Estimates from a network trained on simulations for known or invented materials (not first-principles results).

At the ML-r²SCAN with HSE06's shift level, non-crystalline Ta2O5-Al2O3-SiO2 (molar ratio 41.1:20.2:38.7) (remark: a learned potential made the glass; this method failed a lab check) shows a refractive index at 633 nm of 1.83. At the ML-r²SCAN+rVV10 level, Ag2Ca2Te3 in C2/m shows a bulk over shear modulus of 2.4. At the ML-DFT-r2SCAN level, InAu5 in Cm shows an interband ε2 (5 eV) of 4.6. According to ML-DFT-r2SCAN, PdRh6Nb2 in Fddd has an absorption of a small sphere in water (400 to 700 nm) of 7.4 μm²/μm³.